P on S's site in Cd4SeS3 in Pmn21 was studied in an ML model of the study of a defect (r2SCAN+rVV10, against HSE06's band edges, with one trapped carrier's self-interaction removed) (remark: further charges may be stable), where its ΔEf of the defect at midgap under optimal growth conditions for its formation equals 1.13 eV.